Within ML-r2SCAN, ZnAuLaSr (space group F-43m) is found to have a Drude plasma frequency of 4.15 eV.